Source of all values: a machine-learned model estimating the named method's output, not calculations or measurements. Some random noise has been added.

The value we adopt for the ML-predicted r2SCAN relaxed work of separation (impurity left on the energetically preferred surface) of the CuZn (110)/Ni2Si (210) stack with 7.3 atoms/nm² of N between the layers (remark: not checked against measurements) is about 1.89 J/m^2.
Turning to TiN (001) bonded to OsO2 (110) with 0.20 ML of C in between (remark: this method has passed no lab check, and failed one on pairs that react), the ML-predicted r2SCAN+rVV10 interfacial work of separation amounts to about 3.3 J/m^2.
Here the relaxed separation work (lower of the values for leaving the impurity on the film or on the substrate) for an overlayer of Sb (0001) on LaGaO3 (120) with 6.1 atoms of Cl per square nanometre at the buried interface (remark: this method failed a lab check: a work of adhesion's change between two substrates) is given by ML-predicted r2SCAN+rVV10 as about 0.62 J/m^2.
Applied to the NiAl (110)/N-terminated ε-TaN-type TaN (11-21) boundary decorated with Si at a coverage of 0.17 ML (remark: not checked against measurements), ML-predicted r2SCAN gives the work of separation after relaxation as 2.0 J/m^2.
For the relaxed separation work (lower of the values for leaving the impurity on the film or on the substrate) for WSi2 (001) coated with Co (0001), with H at 0.50 monolayer coverage at the boundary (remark: this method has passed no lab check, and failed one on pairs that react), the ML-predicted r2SCAN+rVV10 value is 2.58 J/m^2.
Based on ML-predicted r2SCAN+rVV10, the impurity-modified work of separation for an interface holding S at an areal density of 9.8 nm^-2 between Cu (001) and corundum-type Al2O3 (11-20) (remark: this method failed a lab check: a work of adhesion's change between two substrates) is estimated at about 0.71 J/m^2.
